Within ML-r2SCAN, Ti4MgO3 (0001) (space group P-3m1) is found to have a surface energy of 1.5 J/m^2.